| Compound | Symmetry | Case | Functional | Remark | Ionization energy [eV] |
|---|---|---|---|---|---|
| Zn5O2(SbO4)2 | No. 4 | (100)-oriented surface | ML-r2SCAN | - | 6.6 |
| TlGeSe3 | No. 61 | (010)-oriented surface | ML-r2SCAN | - | 5.4 |
| BaZrSi2O7 | No. 5 | (13-1)-oriented surface | ML-r2SCAN | - | 6.2 |
| Zn3Se2S | No. 4 | (20-1)-oriented surface | ML-r2SCAN | - | 6.1 |
| Nd2CdO4 | No. 139 | (103)-oriented surface | ML-r2SCAN | 4f levels left out | 5.2 |
| tellurium(IV) bromide | No. 15 | (20-1)-oriented surface | ML-r2SCAN+rVV10 | - | 6.8 |
| La2TiVN5 | No. 36 | (131)-oriented surface | ML-r2SCAN | - | 4.0 |
| LiBrO3 | No. 62 | (210)-oriented surface | ML-r2SCAN | - | 7.5 |
| Cs3Ca2Br2Cl5 | I4/mmm | (211) surface | ML-r2SCAN+rVV10 | - | 6.1 |
| Sr2Ca3Si2N6 | No. 12 | (11-1)-oriented surface | ML-r2SCAN | - | 2.4 |
| ZnNiFeScO5 | No. 156 | (11-20)-oriented surface | ML-r2SCAN+U+rVV10 | - | 5.2 |
| Ba3Y3N5 | P-1 | (10-1) surface | ML-r2SCAN | - | 2.0 |